Surrogate-model predictions

Q: What does surrogate r2SCAN+rVV10 give for a SrMg(100)/YNi<sub>2</sub>(111) junction?
A: The work of separation is 2.51 J/m².

Task: estimate the surrogate r2SCAN+rVV10 result for a Mo<sub>5</sub>Si<sub>3</sub>(101)/FePt(101) junction.
Answer: work of separation 4.19 J/m²

Q: What does surrogate r2SCAN+rVV10 give for Mg(0001) on CoSi(001) (FeSi structure) (remark: this method has passed no lab check, and failed one on pairs that react)?
A: The work of separation is 2.24 J/m².

Task: estimate the surrogate r2SCAN+rVV10 result for Pa-3 PdSb2(110) on Pm-3m TlCl(110) (remark: this method failed a lab check: work of separation).
Answer: work of separation 0.61 J/m²

Q: What does surrogate r2SCAN+rVV10 give for a Ta<sub>2</sub>Ni(211)/As(0001) junction?
A: The work of separation is 3.09 J/m².

Q: What does surrogate r2SCAN+rVV10 give for a Mo<sub>3</sub>Si(100)/Ta<sub>4</sub>N<sub>5</sub>(001) junction?
A: The work of separation is 3.28 J/m².

Q: What does surrogate r2SCAN+rVV10 give for a LuMg(100)/InN(10-10) junction (remark: this method failed a lab check: work of separation)?
A: The work of separation is 4.1 J/m².

Task: estimate the surrogate r2SCAN+rVV10 result for Ga(010) on top of B-ended NbB<sub>2</sub>(0001) (aluminium diboride structure) (remark: this method has passed no lab check, and failed one on pairs that react).
Answer: work of separation 2.42 J/m²

Q: What does surrogate r2SCAN+rVV10 give for K(110) on top of Sn-ended Ti<sub>2</sub>SnC(0001) (211 MAX structure) (remark: this method has passed no lab check, and failed one on pairs that react)?
A: The work of separation is 1.32 J/m².

Task: estimate the surrogate r2SCAN+rVV10 result for a hexagonal Co(0001)/TaIrTe<sub>4</sub>(001) junction.
Answer: work of separation 1.36 J/m²

Q: What does surrogate r2SCAN+rVV10 give for a NdS<sub>2</sub>(010)/YSF(10-10) junction?
A: The work of separation is 0.73 J/m².

Task: estimate the surrogate r2SCAN+rVV10 result for a Mo(110)/Hf<sub>2</sub>Si(101) junction.
Answer: work of separation 4.08 J/m²